Values estimated by a neural network for materials that may not exist (not simulated directly)

Compound	Space group	System	Functional	Ionization potential (IP) [eV]
(1 0 1)-oriented tetragonal Cd₄MgTe₅ surface	I-4	-	ML-r2SCAN	5.67
(10-10)-oriented hexagonal CaSnP₂AuO₉ surface	P6₃/m	-	ML-r²SCAN+rVV10	6.72
(1 1 0)-oriented orthorhombic LiSrPbInSe₄ surface	Imma	-	ML-r2SCAN	4.92
(0 0 1)-oriented tetragonal LiIn₅Te₈ surface	P-42m	-	ML-r2SCAN	4.86
(1 0 1)-oriented orthorhombic NaSbO₃ surface	Pnma	-	ML-r2SCAN	5.86
(0 0 1)-oriented monoclinic Na₂ZrGeO₅ surface	P2₁/c	-	ML-r2SCAN	5.70
(-2 2 1)-oriented triclinic Ca₃Ga₃N₅ surface	P-1	-	ML-r2SCAN	3.53
(2 1 0)-oriented orthorhombic Zn₃SrO₄ surface	Pmn2₁	-	ML-r2SCAN	4.89
(2 1 1)-oriented Gd₂Ti₂O₇ pyrochlore surface	-	-	ML-r2SCAN	5.95
(4 1 0)-oriented orthorhombic GaAsTe surface	Pnma	-	ML-r²SCAN+rVV10	5.14
Zn3GaN3	P21/c	(100) surface	ML-r2SCAN	4.49
(0 0 1)-oriented orthorhombic KB₄CP₃ surface	Cmcm	-	ML-r2SCAN	1.26